# ML estimates for materials that may not exist (not first-principles results)

According to ML-r2SCAN shifted to the HSE06 gap, Li2Pu2O7 (No. 15) has a birefringence at 589 nm of 0.5.

At the ML-r2SCAN shifted to the HSE06 gap level, LuTiO3 (R-3) shows a birefringence at 589 nm of 0.15.

At the ML-r2SCAN+U shifted to the HSE06 gap level, NiV5(AsO4)6 (No. 1) shows a birefringence at 589 nm of 0.3.

At the ML-r2SCAN shifted to the HSE06 gap level, Y2ZnS4 (No. 120) shows a birefringence at 589 nm of 0.025.

At the ML-r2SCAN shifted to the HSE06 gap level, CaLaAgO3 (No. 11) shows a birefringence at 589 nm of 0.08.

According to ML-r2SCAN shifted to the HSE06 gap+SOC, Ba8Bi5In (No. 82) has a birefringence at 589 nm of 0.3.

According to ML-r2SCAN shifted to the HSE06 gap, Cs2NaAl3F12 (No. 166) has a birefringence at 589 nm of 0.004.

At the ML-r2SCAN+U shifted to the HSE06 gap level, Na2UI2Cl4 (No. 139) shows a birefringence at 589 nm of 0.08.

At the ML-r2SCAN+U shifted to the HSE06 gap level, CsCeNb2O7 (No. 123) shows a birefringence at 589 nm of 0.06.

According to ML-r2SCAN shifted to the HSE06 gap, LaHoO2Te (No. 148) has a birefringence at 589 nm of 0.10.

According to ML-r2SCAN+U shifted to the HSE06 gap, BaV13O18 (No. 2) has a birefringence at 589 nm of 0.9.

At the ML-r2SCAN+rVV10 shifted to the HSE06 gap level, SrGeS2 (No. 6) shows a birefringence at 589 nm of 1.1.

At the ML-r2SCAN shifted to the HSE06 gap level, Ba26YO26N (No. 225) shows a birefringence at 589 nm of 0.004.

According to ML-r2SCAN shifted to the HSE06 gap, PdAl3F12 (No. 2) has a birefringence at 589 nm of 0.09.

According to ML-r2SCAN shifted to the HSE06 gap, Cs2UTeO7 (No. 40) has a birefringence at 589 nm of 0.04.

According to ML-r2SCAN+rVV10 shifted to the HSE06 gap, Ca4Hf3Al8SnAs16 (No. 4) has a birefringence at 589 nm of 0.3.